Q: What does ML-r²SCAN give for Sr2CaSc4TiO11 (Pnnm, #58)?
A: The electron band mass is 2.42 mₑ.

Task: estimate the ML-r2SCAN+rVV10 result for NaInThCl6 (P-31c).
Answer: electron band mass 13.1 mₑ